Compound; Space group; Case; Method; 4ph percentage of the scattering rate of heat-carrying modes
RbH; Fm-3m; T/K = 300; ML-DFT (r2SCAN); 29.2
La7Mn7AlS7O12; I4/mmm; at 300 K; ML-DFT (r2SCAN); 15.1
Au2SrGeS4; C2221; T/K = 300; ML-DFT (r2SCAN); 17.7
Sn2BeMgLi4Te8; P-1; T/K = 300; ML-r²SCAN+rVV10; 15.3
Cu2S3; Fdd2; T/K = 300; ML-r²SCAN+rVV10; 16.1
ZnMgO2; I-42d; T/K = 300; ML-r²SCAN+rVV10; 4.86
Be3Cs4Cl10; I4/mmm; T/K = 300; ML-r²SCAN+U+rVV10; 15.3
Bi2Te3; R-3m; at 300 K; ML-r²SCAN+rVV10; 8.1
Cs2PdI6O18; R-3; T/K = 300; ML-DFT (r2SCAN); 11.1
Os2NiFeMn4O12; R3; T/K = 300; ML-r²SCAN+U; 5.13
VCuS3F; P-1; T/K = 300; ML-DFT (r2SCAN); 11.8
AlYCaO4; I4mm; T/K = 300; ML-DFT (r2SCAN); 15.1
GeGa4O7; C2/c; T/K = 300; ML-DFT (r2SCAN); 18.2
Al3Cs9As10P2; C2/c; T/K = 300; ML-r²SCAN+rVV10; 13.1
As3FeO7; P21; T/K = 300; ML-r²SCAN+U; 14.5
InNd2Cs2O7; P1; T/K = 300; ML-DFT (r2SCAN); 9.4
Ga2Ca2O5; P212121; T/K = 300; ML-DFT (r2SCAN); 7.4
V7Si3Bi2O24; Pmma; T/K = 300; ML-r²SCAN+U; 10.2
Sr2B2O5; P212121; at 300 K; ML-DFT (r2SCAN); 12.9
CaSi4V6O24; R-3; T/K = 300; ML-DFT (r2SCAN); 22.5
SrCuCO3F2; Pbcm; T/K = 300; ML-DFT (r2SCAN); 16.3
SrPbF6; R-3; T/K = 300; ML-r²SCAN+U; 38.5
TlKRbCl3; P21/m; T/K = 300; ML-r²SCAN+rVV10; 17.7
Ba2SiGeAu4Se8; Pm; T/K = 300; ML-r²SCAN+rVV10; 18.7